# Predictions of a model fitted to DFT for possibly hypothetical materials (not calculations)

[ML-r2SCAN with HSE06 band edges] LiMoO4 in C2/m, native Mo interstitial, defect formation energy minimized over growth conditions (remark: further charges may be stable): formation energy (charge 0, Fermi level at VBM) = 5.60 eV